Source of all values: a machine-learned model estimating the named method's output, not calculations or measurements. Some random noise has been added.

Method: estimated HSE06; property: neutral-interstitial binding energy; structure: the Ti interstitial held at a cluster of two Al substituted next to a vacancy in Si (Fd-3m); value: about 1.9 eV.
Q: What is the estimated HSE06 binding energy (drop in energy from two distant neutral defects to one neutral pair) for interstitial Co as a nearest neighbour of the Ni interstitial in cuprite Cu2O? A: about 1.5 eV.
If you need the relaxed work of separation for an interface holding O at a coverage of 0.40 ML between Cu(111) and Ga2O3(100) (β-gallia structure) (remark: not checked against measurements), estimated r2SCAN gives about 0.7 J/m2.
Based on estimated HSE06, the pair stabilization energy (energy saved by combining two neutral defects into a neutral complex) for the nearest-neighbour configuration of one As atom in place of a host Y atom and an extra Ni atom between lattice sites in bixbyite Y2O3 is estimated at 2.0 eV.
In estimated r2SCAN, the best-site segregation energy (interface minus semiconductor interior) associated with the ZrSi2/Ge(110) interface with Au at an interstitial site (remark: an idealized interface) is -2.4 eV.
